Estimates for ideal, clean interfaces

Fm-3m ScAs(100) on I-42d CuAlTe2(103) was studied in ML-r2SCAN+rVV10 (remark: this method failed a lab check: work of separation), where its work of separation per unit area equals 0.43 J/m2.
Within ML-r2SCAN+rVV10, Hf(0001)/brookite-structured TiO2(001) (remark: this method failed a lab check: a work of adhesion's change between two substrates) is found to have an interface separation energy of 2.9 J/m2.
Within ML-r2SCAN+rVV10, Pd(111) on YVO4(100) (zircon structure) (remark: this method failed a lab check: a work of adhesion's change between two substrates) is found to have an interface separation energy of 0.93 J/m2.
the V3S(110) [I-42m]/Sc4C3(110) [I-43d] interface was studied in ML-r2SCAN+rVV10 (remark: this method failed a lab check: work of separation), where its work of separation per unit area equals 2.35 J/m2.